# Predictions of a model fitted to DFT for possibly hypothetical materials (not simulated directly)

Calculations on Y2Sc2Sn2N (space group I4/mmm) with ML-GGA-PBEsol yield a bulk elastic modulus of 87 GPa.